Machine-learning estimates, not calculations

{"formula": "KNO3(11-20)/MgO2H2(0001) interface", "xc": "surrogate r2SCAN+rVV10", "work of separation W_sep [J/m^2]": 0.3}
{"formula": "Cu(110)/Hf2Ge(211) interface", "xc": "surrogate r2SCAN+rVV10", "work of separation W_sep [J/m^2]": 3.3}
{"formula": "Mo2N(001)/RbGeI3(100) interface", "xc": "surrogate r2SCAN+rVV10", "remark": "this method failed a lab check: work of separation", "work of separation W_sep [J/m^2]": 1.4}
{"formula": "Li2Te(111)/Mg3Sb2(10-11) interface", "xc": "surrogate r2SCAN+rVV10", "work of separation W_sep [J/m^2]": 0.6}
{"formula": "F-43m ScNiSb(110) on F-43m SiC(110)", "xc": "surrogate r2SCAN+rVV10", "work of separation W_sep [J/m^2]": 2.7}
{"formula": "I41/amd Mo2N(100) on P63/mmc Os(10-10)", "xc": "surrogate r2SCAN+rVV10", "work of separation W_sep [J/m^2]": 4.8}
{"formula": "Pnma BaI2(001) on P-3m1 BaMg2P2(0001)", "xc": "surrogate r2SCAN+rVV10", "work of separation W_sep [J/m^2]": 0.4}
{"formula": "LaZn(100)/HfO2(010) (Pbca) interface", "xc": "surrogate r2SCAN+rVV10", "remark": "this method failed a lab check: work of separation", "work of separation W_sep [J/m^2]": 2.6}